{"compound": "Ca2RhZn3", "space_group": "R-3m", "method": "ML-r2SCAN meta-GGA", "longitudinal speed of sound [km s⁻¹]": 4.60}
{"compound": "La2AsN", "space_group": "R-3m", "method": "ML-r2SCAN meta-GGA", "longitudinal speed of sound [km s⁻¹]": 4.76}
{"compound": "Sc4ZnSe3", "space_group": "I4/mmm", "method": "ML-r²SCAN+rVV10", "longitudinal speed of sound [km s⁻¹]": 5.49}
{"compound": "Sc4Rh2IrGa", "space_group": "R-3m", "method": "ML-r2SCAN meta-GGA", "longitudinal speed of sound [km s⁻¹]": 5.20}
{"compound": "TiFeCo4Cu2", "space_group": "R-3m", "method": "ML-r2SCAN meta-GGA", "longitudinal speed of sound [km s⁻¹]": 5.82}
{"compound": "LaAu2", "space_group": "P6/mmm", "method": "ML-r2SCAN meta-GGA", "longitudinal speed of sound [km s⁻¹]": 2.94}
{"compound": "Y4AlPd4PtAu3", "space_group": "P4/mbm", "method": "ML-r2SCAN meta-GGA", "longitudinal speed of sound [km s⁻¹]": 3.91}
{"compound": "GeVS4", "space_group": "Fmmm", "method": "ML-r²SCAN+rVV10", "longitudinal speed of sound [km s⁻¹]": 4.39}
{"compound": "Cr12CoSbPPt", "space_group": "R-3m", "method": "ML-r2SCAN meta-GGA", "longitudinal speed of sound [km s⁻¹]": 5.15}
{"compound": "Sr2MgIn", "space_group": "Fm-3m", "method": "ML-r2SCAN meta-GGA", "longitudinal speed of sound [km s⁻¹]": 3.58}
{"compound": "ordered Sr0.5Ca0.5CdO2", "space_group": "P-1", "method": "ML-r2SCAN meta-GGA", "longitudinal speed of sound [km s⁻¹]": 5.30}
{"compound": "Sc8Ga2HgIrRh4", "space_group": "R-3", "method": "ML-r2SCAN meta-GGA", "longitudinal speed of sound [km s⁻¹]": 4.90}
{"compound": "MnCu8", "space_group": "I4/mmm", "method": "ML-r2SCAN meta-GGA", "longitudinal speed of sound [km s⁻¹]": 5.04}
{"compound": "W3ReTe8", "space_group": "P-6m2", "method": "ML-r²SCAN+rVV10", "longitudinal speed of sound [km s⁻¹]": 2.98}
{"compound": "Cs2Dy2Y2TeO10", "space_group": "R-3c", "method": "ML-r2SCAN meta-GGA", "longitudinal speed of sound [km s⁻¹]": 5.06}
{"compound": "Sr2Au4Ge3Sb", "space_group": "P-4m2", "method": "ML-r2SCAN meta-GGA", "longitudinal speed of sound [km s⁻¹]": 3.31}
{"compound": "GdBi2O4I", "space_group": "P4/mmm", "method": "ML-r2SCAN meta-GGA", "longitudinal speed of sound [km s⁻¹]": 3.83}
{"compound": "V6Co9Ir12Rh8", "space_group": "C2/m", "method": "ML-r2SCAN meta-GGA", "longitudinal speed of sound [km s⁻¹]": 5.64}
{"compound": "Ti2GaCu", "space_group": "Amm2", "method": "ML-r2SCAN meta-GGA", "longitudinal speed of sound [km s⁻¹]": 5.79}
{"compound": "KBS4O14", "space_group": "Cc", "method": "ML-r2SCAN meta-GGA", "longitudinal speed of sound [km s⁻¹]": 3.89}
{"compound": "Nb2Si", "space_group": "Pnma", "method": "ML-r2SCAN meta-GGA", "longitudinal speed of sound [km s⁻¹]": 6.93}
{"compound": "Cs2Ce(ClO3)6", "space_group": "P21/c", "method": "ML-r2SCAN meta-GGA", "longitudinal speed of sound [km s⁻¹]": 2.85}
{"compound": "SrCu2Ge2", "space_group": "I4/mmm", "method": "ML-r2SCAN meta-GGA", "longitudinal speed of sound [km s⁻¹]": 4.69}
{"compound": "Zr3MnPd2", "space_group": "P4/mmm", "method": "ML-r2SCAN meta-GGA", "longitudinal speed of sound [km s⁻¹]": 4.60}